Formula  Symmetry  System  Method  Lattice contribution to the thermal diffusivity [mm²/s]
Na2BSO4F3  P-1  at T = 300 K  ML-r²SCAN  0.45
SnSe(CO3)2  R-3  at T = 300 K  ML-r²SCAN  1.19
AcAgTeS  C2  at T = 300 K  ML-r²SCAN  0.58
NiIn2O4  P-1  at 300 K  ML-r²SCAN  4.6
RaCrO4  I4_1/a  at T = 300 K  ML-r²SCAN  0.59
ZnP2  Pna2_1  at T = 300 K  ML-r2SCAN+rVV10  11.9
Ag6MnO4(SO4)  Amm2  at T = 300 K  ML-r²SCAN  0.47
AgPo7Cl7F8  C2/c  at T = 300 K  ML-r2SCAN+rVV10  0.359
Be5SrN4  Pmmn  at T = 300 K  ML-r²SCAN  5.1
ordered Rb0.5Li0.5F  C2/c  at T = 300 K  ML-r2SCAN+rVV10  0.55
LaO(OH)  Pmn21  at 300 K  ML-r²SCAN  1.74
Pb4PdO6  R-3c  at T = 300 K  ML-r²SCAN  0.77